Estimated by a model fitted to DFT

Calculations on P4/nmm LaOF(101) with a P-3m1 La2O2S(0001) overlayer with surrogate r2SCAN+rVV10 yield an ideal work of separation of 1.77 J m⁻².
Calculations on P-4m2 InGaSb2(100) [zincblende (110)] on Fm-3m SrTe(100) with surrogate r2SCAN+rVV10 yield an ideal work of separation of 0.32 J m⁻².
With surrogate r2SCAN+rVV10, we obtain for R-3m Bi2Te3(0001) with a F-43m BeTe(110) overlayer an ideal work of separation of 0.21 J m⁻².
Calculations on P63/mmc Hf2S(10-12) with a Pm-3m TmIn3(100) overlayer with surrogate r2SCAN+rVV10 yield an ideal work of separation of 2.88 J m⁻².
Calculations on P4/mmm TiAl(001) with a Pm-3m TmIn3(100) overlayer with surrogate r2SCAN+rVV10 yield an ideal work of separation of 3.43 J m⁻².
With surrogate r2SCAN+rVV10, we obtain for Pm-3m SrMg(110) with a Fm-3m AcH2(110) overlayer an ideal work of separation of 1.2 J m⁻².
Calculations on P4/mmm PdHg(101) with a Fm-3m Au(110) overlayer with surrogate r2SCAN+rVV10 yield an ideal work of separation of 2.14 J m⁻².
Calculations on I4/mmm TiAl3(101) with a Pm-3n V3Ge(100) overlayer with surrogate r2SCAN+rVV10 yield an ideal work of separation of 3.84 J m⁻².
Calculations on Fm-3m Cs2PtCl6(100) with an Ama2 Sr2SnS4(100) overlayer with surrogate r2SCAN+rVV10 yield an ideal work of separation of 0.32 J m⁻².
With surrogate r2SCAN+rVV10, we obtain for R-3c Ni3C(11-23) on P4/mmm FeNi(101) an ideal work of separation of 4.27 J m⁻².
With surrogate r2SCAN+rVV10, we obtain for a Cd(0001) coating on Pd2Si(0001) (remark: this method has passed no lab check, and failed one on pairs that react) an ideal work of separation of 2.07 J m⁻².
Calculations on R-3 CaPdF6(01-12) with a P63/mmc MgMoN2(0001) overlayer with surrogate r2SCAN+rVV10 yield an ideal work of separation of 5.13 J m⁻².
With surrogate r2SCAN+rVV10, we obtain for Pnma SrRuO3(010) with an Im-3m Fe(100) overlayer an ideal work of separation of 4.37 J m⁻².
Calculations on Pbca ZnSb(001) with a Cmcm YGe(010) overlayer with surrogate r2SCAN+rVV10 (remark: this method failed a lab check: work of separation) yield an ideal work of separation of 1.19 J m⁻².
With surrogate r2SCAN+rVV10, we obtain for Ibam Na3AgO2(110) with an I-4 ZnGa2Te4(001) overlayer an ideal work of separation of 1.24 J m⁻².
With surrogate r2SCAN+rVV10, we obtain for C2/m Al2O3(100) with a P4/mmm CuAu(101) overlayer (remark: this method failed a lab check: work of separation) an ideal work of separation of 0.6 J m⁻².